Surrogate-model predictions

Within estimated HSE06, B at the Hf position complexed with Ta at the Hf position in monoclinic hafnium oxide [#14] (remark: shallow levels aren't counted) is found to have a (-2/-3) CTL above the VBM of 5.41 eV.